Estimates for ideal, clean interfaces

- cubic C(110) grown on SiO₂(110) [I4̄2d]: ML-predicted r2SCAN+rVV10 work of separation W_sep 2.17 J m⁻²
- Im-3m Na(100) on Fm-3m GeTe(100): ML-predicted r2SCAN+rVV10 (remark: this method failed a lab check: work of separation) work of separation W_sep 0.77 J m⁻²